Predictions of a model fitted to DFT for materials that may not exist.

Within ML-r2SCAN+rVV10, an antifluorite Rh₂P(110)/cubic LiI(111) junction is found to have a shortest distance across of 2.52 Å.
Within ML-HSE06+SOC, AlP₀.₃₁₂₅Sb₀.₆₈₇₅/GaP₀.₁₈₇₅As₀.₈₁₂₅ on a (001) AlP substrate is found to have a predicted first layer's gap of 0.64 eV.
niobium diphosphide (NbP₂) (P6₃/mmc) was studied in ML-DFT (r2SCAN), where its vibrational free energy (50 K) equals 51.4 meV/atom.
Within ML-r2SCAN+rVV10, La18In4Te3PIr5 (P-3m1) is found to have a largest atomic moment of 0.068 μB.
Within ML-DFT (r2SCAN), Li(O₂)₄ (R3̄m) is found to have a colour CIELAB (L*) of 35.8.
Within ML-r2SCAN+rVV10, K2Cu2SeS (Pmn21) is found to have a hole mass (along c) of 3.7 m_e.
A nitrogen-for-oxygen substitution (NO) in Sc₂GeO₄ (Fd3̄m) was studied in ML-r2SCAN+rVV10 with HSE06 band edges (remark: further charges may be stable), where its transition level below conduction band (+1/0) equals 2.89 eV.
Within ML-DFT (r2SCAN), Pt2SiS4 (Pnma) (at 300 K) is found to have a heat capacity weighted anharmonic linewidth percent of frequency of 0.46.
Within ML-r2SCAN with HSE06's shift, a-SiAlMgBOxNy (Si:Al:Mg:B = 49:20:19:12, O:N = 54:46) (remark: a learned potential made the glass; this method failed a lab check) is found to have a refractive index at 633 nm of 1.779.
BaAl₂Sc₂O₇ (R32) was studied in ML-DFT (r2SCAN), where its highest phonon frequency equals 953 cm-1.
Sr₂Cu₇Sb (P1̄) was studied in ML-DFT (r2SCAN), where its rms Fermi velocity equals 4.77 ×10⁵ m/s.
YMg₃Sb₂Pd₆ (Pmn2₁) was studied in ML-DFT (r2SCAN), where its wavelength (dip in reflectance) equals 506 nm.